A fitted model's guesses for materials that may not exist

Q: What does ML-r2SCAN+rVV10 shifted to the HSE06 gap give for C8H8Cl2N4Zn in Ccce?
A: The estimated blueshift of the absorption onset from the bandgap is 0.169 eV.

Q: What does ML-r2SCAN give for Cu2Zn3 in Fdd2?
A: The absorption cross section per particle volume (C_abs/V) for a small sphere immersed in water, 400 to 700 nm is 10.4 μm²/μm³.

Task: estimate the ML-r2SCAN result for Sr2Ca3Ga7 in P-62m.
Answer: ε1 at 633 nm 0.8

Q: What does ML-HSE06 give for La2RuCrO6 in P-1?
A: The estimated direct band gap is 1.77 eV.

Q: What does ML-DD-r2SCANH with spin-orbit coupling give for KSiTe in C2/m?
A: The offset of the lowest direct gap above the band gap computed with DD-r²SCANH is 0.092 eV.

Task: estimate the ML-r2SCAN result for Sc2CoIrMn in Imm2.
Answer: universal anisotropy factor AU 0.77

Q: What does ML-r2SCAN give for the (010) surface plane of La2Ir2InSn3 in Cm?
A: The average surface stress (fxx + fyy)/2 (positive in tension) is 1.35 N/m.

Task: estimate the ML-r2SCAN result for KGeON in Pca2_1.
Answer: effective mass of the electron polaron 0.50 m_0

Q: What does ML-r2SCAN give for PrOs2As2 in Fddd?
A: The largest phonon band gap is 11 cm-1.

Q: What does ML-r2SCAN give for BaAg2P4O12 in P4/nbm?
A: The phonon free energy Fph(298 K) is 55 meV/atom.

Task: estimate the ML-r2SCAN+rVV10 result for PtIn6Bi2 in P-62m.
Answer: visible light transmittance of a 10 nm film 13.7 %

Task: estimate the ML-r2SCAN result for Ba2RhPdIn4 in Amm2.
Answer: width of the hyperbolic region 0.000 eV

Q: What does ML-r2SCAN+rVV10 give for a neutral vacant cadmium site in ordered Mg0.8Cd0.2Se in I-4m2?
A: The change in net spin moment caused by a single vacancy is 0.007 Bohr magnetons.

Q: What does ML-r2SCAN give for Ca2B2SiO7 in P2_1 (at 300 kelvin)?
A: The median free path of the heat carriers is 30.4 nm.

Task: estimate the ML-r2SCAN result for Sc2Mo3Mn in P63/mmc.
Answer: 650 nm reflectance 61.8 %

Q: What does ML-r2SCAN give for Y(OH)3 (yttrium hydroxide) in P2_12_12_1?
A: The frequency of the highest polar LO mode is 3768 cm-1.